However they are worded, all statements below give machine-learned estimates of the named method's results, not calculations or measurements. Some random noise has been added.

The short answer is that the ML-HSE06 defect-defect binding energy for a complex of N on the Si sublattice and Be occupying one Ge site at nearest-neighbour separation in SiGe (F-43m) (remark: all defects neutral) is about 2.0 eV.
Next is one Pd atom in place of a host Si atom and an extra B atom between lattice sites side by side in SiGe (remark: all defects neutral), where ML-HSE06 puts the pair binding energy at 3.0 eV.
ML-HSE06 puts the neutral-pair binding energy (positive when the pair is more stable than its separate neutral parts) for the first-neighbour pair formed by an interstitial Hf atom and a substitutional Cd atom in silicon at 2.0 eV.
For the first-neighbour pair formed by Sb on the Ge sublattice and a single N interstitial in Ge (Fd-3m), we find the ML-HSE06 pair binding energy (energy of the isolated neutral defects minus that of the neutral pair) to be 0.54 eV.
For the 1NN complex of a single Cd atom replacing Si with one Bi atom in place of a host Si atom in SiGe, ordered as zinc blende (the real alloy is random) (remark: all defects neutral), the ML-HSE06 defect-defect binding energy is 1.15 eV.
